ML-hybrid DFT (HSE06) gives LaPbAs3 in Pbca an estimated bandgap of 0.04 eV.

an ML model of a learned potential predicts that amorphous Ta56Sb23Al14Sc7 oxide has a density of 5.60 g cm⁻³.

ML-r2SCAN+rVV10 gives C2/m Ga2O3(100) on Fm-3m Co(111) (remark: this method failed a lab check) a work of separation per unit area of 1.47 J m⁻².

ML-DFT (r2SCAN) predicts that Sc3Nb3As4C2 in I4/mmm has a shear modulus μ of 82 GPa.

ML-DFT (r2SCAN) predicts that a (100)-oriented surface of AgSn3Te4 in I4/mmm has an E_ads(N) from r2SCAN of 1.94 eV.

ML-DFT (r2SCAN) gives a neutral Ge vacancy in GeSi3 in P-6m2 (Ge-rich) a defect formation enthalpy ΔHf of 3.41 eV.

ML-hybrid DFT (HSE06) gives nickel replacing copper (Ni_Cu) in Cu3VSe4 in P-43m (remark: further charges may be stable) a (+1/0) defect level above the top of the valence band of 0.17 eV.

ML-DFT (r2SCAN) gives ScMoN3 in R3c an εs of 54.3.

ML-DFT (r2SCAN) gives La5DyAl3SbAu3 in P3m1 a ρ(300 K) of 153 μΩ-cm.

ML-r2SCAN+rVV10 gives Cu5AlO3S in P4mm a formation energy from the elements of -1.00 eV/atom.

ML-r2SCAN+U gives SrAu2BeO2(PO4)2 in P2_1/c a mh* of 5.2 m_0.

ML-DFT (r2SCAN) gives SnTa2O6 in P4_2/mnm an estimated bandgap of 2.14 eV.

ML-r2SCAN with HSE06 band edges predicts that the fluorine self-interstitial (F_i) in CsKGeF6 in P312 (remark: further charges may be stable) has a (+1/0) defect level above the top of the valence band of 1.22 eV.

ML-DFT (r2SCAN) gives C31H34Co3O6P3 in P1 (300 K) an isotopically pure κph of 1.16 W/(m·K).

ML-hybrid DFT (HSE06) gives a (010)-oriented surface of Li5NbO5 in C2/m (from the bulk band edges) an IP of 6.56 eV.

ML-r2SCAN+rVV10 with HSE06 band edges gives interstitial hydrogen (H_i) in BaSe in Fm-3m (remark: further charges may be stable) a (+1/0) defect level above the top of the valence band of 1.74 eV.

ML-hybrid DFT (HSE06) predicts that La2ZrP2Se3S2 in P4 has an estimated bandgap of 0.77 eV.

ML-r2SCAN on a learned potential's paths predicts that strontium vacancy hopping in Sr3Nd4O9 in Cc (ion charge: 3, path: the easiest) has an E_mig of 1.39 eV.

ML-DFT (r2SCAN) predicts that SrNdAlO4 in R-3 has a mh* of 4.1 m_0.

ML-r2SCAN and r2SCAN+rVV10 predicts that Sr2ZrSe2S2 in Pna2_1 has an electronic part of the relative permittivity (εel) of 6.44.

ML-DFT (r2SCAN) gives a (100)-oriented surface of Li2ErTcO6 in P2_1/c a surface energy of 0.84 J m⁻².

ML-DFT (r2SCAN) gives a MoN gate electrode on HfSiO4, with 4.5 interfacial O atoms per nm² (remark: a learned potential made the glass) a work of separation W_sep without relaxation of 2.33 J m⁻².

ML-r2SCAN with HSE06's shift gives a-Sb22Ge19Te36Se23 (remark: a learned potential made the glass; this method failed a lab check) an estimated E_Tauc of 0.79 eV.

ML-r2SCAN+rVV10 gives CrO(Se2O5)(SeO3) in Cc a conduction-band effective mass of 6.1 m_0.

ML-r2SCAN with HSE06's shift predicts that a-Ge47Sb16S37 (remark: a learned potential made the glass; this method failed a lab check) has an estimated E_Tauc of 0.53 eV.

ML-hybrid DFT (HSE06) gives Tl3Cr(CO3)(PO4) in P2_1/m an estimated bandgap of 3.04 eV.

ML-DFT (r2SCAN) predicts that a (100)-oriented surface of NbInSn in Cmce has an E_ads(H) from r2SCAN of -0.09 eV.

ML-r2SCAN+rVV10 predicts that a-Hf0.85Ba0.15O0.906N0.629 (remark: a learned potential made the glass) has a modulus of elasticity of 125 GPa.

ML-hybrid DFT (HSE06) gives SrCaTa2S4N2 in P2_1 an electronic part of the relative permittivity (εel) of 6.88.

ML-DFT (r2SCAN) gives a neutral vacant nitrogen site (Va_N) in Mg6B5C6N9 in P4_2/mmc (N-rich limit) a defect formation enthalpy ΔHf of 4.46 eV.

an ML model of a dielectric-dependent hybrid with spin–orbit coupling predicts that KTaO3/YAl0.25In0.75O3 on KTaO3(001) (remark: this method failed a lab check) has a conduction band offset Ec(YAl0.25In0.75O3) − Ec(KTaO3) of 1.62 eV.

ML-HSEsol gives Cs12PrNd3O12 in P-43m a formation energy from the elements of -1.94 eV/atom.